Surrogate-model predictions

We ran estimated DFT-HSE06 on Al_{Si}–Ag_{C} in 4H-CSi and found that its complex binding energy (isolated defects minus complex) for Ag_{C}^- + Al_{Si}^- -> (Ag_{C}–Al_{Si})^2- is -0.01 eV. When O_{i}–Na_{Hf} in ferroelectric orthorhombic HfO2 is calculated with surrogate DFT-HSE06 (remark: shallow levels aren't counted), the transition level (3−/5−) above Ev is 2.85 eV. We ran ML-DFT-HSE06 on Cu_{Al}–Cl_{O} in θ-Al2O3 (C2/m) and found that its complex binding energy (isolated defects minus complex) for EF at the VBM is 0.66 eV.